Estimated by a model fitted to DFT

- zinc-blende GaAs, interstitial Cr directly beside N on the As sublattice: ML-HSE06 energy released by the reaction N_As(0) + Cr_i(+2) → N_As–Cr_i(+2) 0.13 eV